Estimates, from a fitted model

Columns: ML-estimated highest phonon frequency [cm⁻¹]; ML-estimated bulk modulus [GPa]; ML-estimated Debye temperature [K]
rubidium manganese trichloride (RbMnCl3): 260 24.1 220
V16Rh3Ta4: 320 202 360
Li1.9K0.1O: 590 74 820
EuRb6TeI12: 160 11.2 100
AgCuSb4: 180 64 200
Sr0.94Ba0.06O: 310 90 410
TiY0.98Bi0.02O3: 660 167 520
pyrochlore dysprosium ruthenate: 700 199 470
ZnN2O6 [P2_1, #4]: 1600 24.3 270
BiTiLaSrO6: 760 122 380
In0.92Cr0.08Zn0.006Se: 230 41.2 180
NaMnAl0.95Y0.05H6: 1900 38.4 490
H7C6S3BrN3: 3000 9.6 230
TiCd2O4: 710 144 370
Bi2O2Ge3: 480 49.4 190
SrMnH9 [P63/mmc]: 2100 32.2 430
Na3Si [P21/m]: 280 19.5 290
Rb3B: 300 6.2 92
VLa3RbOF13: 720 54 290
Cr3Ni3Bi2O15: 910 71 360
Al2NbLiO6: 860 155 670
AgRb2As: 210 18.7 140
Ni2FeH6: 1500 130 580
MoMgCa2O6: 800 140 570
LiAg3Ir2S6: 400 70 190
TlTaSi3O9: 1200 67 400
barium holmium tantalate (Ba2HoTaO6): 820 156 430
KSeNO: 1300 16.7 190
HgCu2MnO4: 640 103 270
BaSiS3: 610 30.5 240
LiPr2ReO6: 720 123 390
RbMnGa2: 260 28.4 200